compound & symmetry & system & method & isotope-pure lattice thermal conductivity (LTC) [W/m-K] \\
\hline
LiCoC4O4 & No. 215 & at 300 K & ML-r2SCAN meta-GGA & 1.71 \\